Estimated by a model fitted to DFT

With estimated r2SCAN+rVV10, we obtain for cubic lanthanum dihydride (111) covered by hexagonal tungsten carbide (10-11) a work of separation of 2.51 J/m².
Calculations on I4/mmm In(101) on P6/mmm ThIr5(10-10) with estimated r2SCAN+rVV10 yield a work of separation of 2.94 J/m².
Calculations on tetragonal Ti5Si4 (001) covered by cubic TmAu (100) with estimated r2SCAN+rVV10 yield a work of separation of 3.07 J/m².
Calculations on rhombohedral trinickel diselenide (10-11) covered by cubic hafnium carbide (100) with estimated r2SCAN+rVV10 yield a work of separation of 1.54 J/m².
With estimated r2SCAN+rVV10, we obtain for an AgMg (110) coating on C40-structured tantalum disilicide (0001) (remark: this method has passed no lab check, and failed one on pairs that react) a work of separation of 2.42 J/m².
With estimated r2SCAN+rVV10, we obtain for rock-salt potassium fluoride (100) covered by α-Pt2Si (100) (remark: this method failed a lab check: work of separation) a work of separation of 0.41 J/m².
Calculations on antifluorite sodium telluride (110) covered by hexagonal ruthenium (10-10) with estimated r2SCAN+rVV10 (remark: this method failed a lab check: work of separation) yield a work of separation of 1.49 J/m².
With estimated r2SCAN+rVV10, we obtain for orthorhombic zirconium monosilicide (010) covered by titanium disilicide (010) (Cmcm) a work of separation of 2.96 J/m².
Calculations on cubic trivanadium silicide (110) covered by pyrite-type palladium diantimonide (110) with estimated r2SCAN+rVV10 yield a work of separation of 3.9 J/m².
Calculations on rhombohedral KNdTe2 (10-11) covered by tetragonal germanium dioxide (100) with estimated r2SCAN+rVV10 yield a work of separation of 0.59 J/m².
Calculations on B2 YAg (110) covered by cubic TmMg (100) with estimated r2SCAN+rVV10 yield a work of separation of 2.08 J/m².
Calculations on Fd-3m PrMg2(100) on P213 CoSi(100) with estimated r2SCAN+rVV10 yield a work of separation of 3.04 J/m².
With estimated r2SCAN+rVV10, we obtain for trigonal nickel ditelluride (0001) covered by hexagonal samarium (0001) a work of separation of 2.27 J/m².
With estimated r2SCAN+rVV10, we obtain for cubic gallium arsenide (110) covered by hcp osmium (10-11) (remark: this method failed a lab check: work of separation) a work of separation of 3.17 J/m².
With estimated r2SCAN+rVV10, we obtain for brownmillerite-type dicalcium aluminate (010) covered by tetragonal hafnium oxide (001) a work of separation of 2.09 J/m².
Calculations on orthorhombic YGe (001) covered by C15 YRh2 (100) with estimated r2SCAN+rVV10 yield a work of separation of 2.86 J/m².
With estimated r2SCAN+rVV10, we obtain for rhombohedral magnesium cyanamide (01-12) covered by cubic TmAu (100) (remark: this method failed a lab check: work of separation) a work of separation of 1.1 J/m².
Calculations on cubic YbHg (100) covered by fcc palladium (100) with estimated r2SCAN+rVV10 yield a work of separation of 3.77 J/m².
With estimated r2SCAN+rVV10, we obtain for tetragonal pentatungsten trisilicide (100) covered by cubic MgAu (100) a work of separation of 2.4 J/m².
With estimated r2SCAN+rVV10, we obtain for Fd-3m Fe3O4(100) on Fm-3m Pt(111) a work of separation of 2.78 J/m².
With estimated r2SCAN+rVV10, we obtain for P4/mmm MnIr(112) on Pm-3m YZn(100) a work of separation of 3.82 J/m².
With estimated r2SCAN+rVV10, we obtain for pyroxene-type BiGaO3 (100) covered by tetragonal hafnium oxide (001) a work of separation of 1.47 J/m².
With estimated r2SCAN+rVV10, we obtain for cubic germanium (110) covered by anti-ThCr2Si2-type La2BiO2 (103) (remark: this method failed a lab check: work of separation) a work of separation of 1.23 J/m².
With estimated r2SCAN+rVV10, we obtain for P4/mmm MnPt(110) on Fd-3m ZrMo2(110) a work of separation of 4.19 J/m².